{"compound": "Fr2NaScI6", "space_group": "Fd-3m, no. 227", "method": "ML-HSE06", "predicted E_gap [eV]": 3.37}
{"compound": "Ag2B2TeS3", "space_group": "C2, no. 5", "method": "ML-HSE06", "predicted E_gap [eV]": 2.42}
{"compound": "Sc2Ti3CrGa6O20", "space_group": "P1", "method": "ML-HSE06", "predicted E_gap [eV]": 2.69}
{"compound": "KBi3O4Br2", "space_group": "Amm2, no. 38", "method": "ML-HSE06", "predicted E_gap [eV]": 3.28}
{"compound": "Rb5KI6", "space_group": "C2/m", "method": "ML-HSE06", "predicted E_gap [eV]": 4.92}
{"compound": "Ag2SnCl6", "space_group": "R-3", "method": "ML-HSE06", "predicted E_gap [eV]": 3.23}
{"compound": "LaBi2O3N", "space_group": "P21/m, no. 11", "method": "an ML model of an optimally tuned hybrid with spin-orbit coupling", "predicted E_gap [eV]": 2.21}
{"compound": "Zn2WO5", "space_group": "Pc", "method": "ML-HSE06", "predicted E_gap [eV]": 3.72}
{"compound": "Cu5AlO3S", "space_group": "P-1, no. 2", "method": "ML-HSE06", "predicted E_gap [eV]": 1.20}
{"compound": "Li4Zn2Cu2NiF18", "space_group": "P1, no. 1", "method": "ML-HSE06", "predicted E_gap [eV]": 1.67}
{"compound": "CrMnAs", "space_group": "P4/nmm, no. 129", "method": "ML-HSE06", "predicted E_gap [eV]": 0.00}
{"compound": "Fr3TeF", "space_group": "Pm-3m, no. 221", "method": "ML-HSE06", "predicted E_gap [eV]": 2.41}
{"compound": "FrK2Au3Sb2", "space_group": "R-3m, no. 166", "method": "ML-HSE06", "predicted E_gap [eV]": 1.41}
{"compound": "Rb4CaBr6", "space_group": "R-3c, no. 167", "method": "ML-HSE06", "predicted E_gap [eV]": 5.46}
{"compound": "CaSnSe2", "space_group": "R-3m, no. 166", "method": "an ML model of an optimally tuned hybrid with spin-orbit coupling", "predicted E_gap [eV]": 1.47}
{"compound": "Ba16GeO17", "space_group": "P3m1, no. 156", "method": "ML-HSE06", "predicted E_gap [eV]": 2.45}